ML estimates for materials that may not exist.

At the ML-r²SCAN+rVV10 level, SiBPN4(0001) (R3) shows a γ_surf of 2.26 J/m². According to ML-r²SCAN, Ta2PuN3 (P4/mmm) has an incompressibility of 257 GPa.